Y2ScAl2 (space group Immm, no. 71)
functional: ML-r2SCAN
plasma frequency: 2.6 eV

Co4MnRu3 (space group P4/mmm, no. 123)
functional: ML-r2SCAN
plasma frequency: 4.4 eV

Zr9ScAs8 (space group P312, no. 149)
functional: ML-r2SCAN
plasma frequency: 2.5 eV

ScIrRh4 (space group F-43m, no. 216)
functional: ML-r2SCAN
plasma frequency: 5.0 eV

Mg2ScTa3N6 (space group Pmma)
functional: ML-r2SCAN
plasma frequency: 2.5 eV

Sr7CaSn9Pt3 (space group Fmmm, no. 69)
functional: ML-r2SCAN
plasma frequency: 2.3 eV

Ca6Y9Co5Ag (space group P-42m, no. 111)
functional: ML-r2SCAN
plasma frequency: 1.6 eV

Al8Si (space group I4/mmm)
functional: ML-r2SCAN
plasma frequency: 9.9 eV

Y4Ag2TeSe (space group P2/m)
functional: ML-r2SCAN+rVV10
plasma frequency: 2.9 eV

La8RuSn2 (space group C2/m, no. 12)
functional: ML-r2SCAN, from the Fermi surface
directionally averaged Drude plasma energy: 2.1 eV

CaAg2IrF8 (space group P2/m, no. 10)
functional: ML-r2SCAN
plasma frequency: 0.7 eV

YZnGe2 (space group P3m1, no. 156)
functional: ML-r2SCAN
plasma frequency: 4.2 eV